{"formula": "RbKThF6", "sg": "Amm2", "xc": "ML-HSE06", "estimated bandgap energy [eV]": 8.80}
{"formula": "amorphous Ge25Se56Te19", "xc": "ML-r²SCAN+rVV10", "remark": "a learned potential made the glass", "energy of formation ΔE_f [eV atom⁻¹]": -0.12}
{"formula": "PtTe2 monolayer contacted by Sn(100)", "xc": "ML-r²SCAN+rVV10", "unrelaxed work of separation W_sep [J/m2]": 0.53}
{"formula": "AgAlSeS", "sg": "Cc", "case": "N on S's site, in the growth that favours it most", "xc": "ML-r²SCAN with HSE06 band edges", "remark": "further charges may be stable", "defect formation energy at mid-gap [eV]": 2.02}